Surrogate-model predictions

Formula & Space group & System & Functional & Remark & Result \\
\hline
monoclinic HfO2 & P21/c & one Ca atom in place of a host Hf atom adjacent to Ca occupying one Hf site & ML-estimated HSE06 & shallow levels aren't counted & thermodynamic 0/-1 level above the valence band 1.07 eV \\
SiC & P63mc & vacancy-mediated Bi diffusion, 4H, on Si's site, paired with a vacancy of Si, charge -1 & ML-r2SCAN & - & migration barrier 4.46 eV \\
monoclinic ZrO2 & P21/c & Sr_Zr-W_Zr pair & estimated HSE06 & shallow levels aren't counted & E(-1/-2) − E_VBM 3.97 eV \\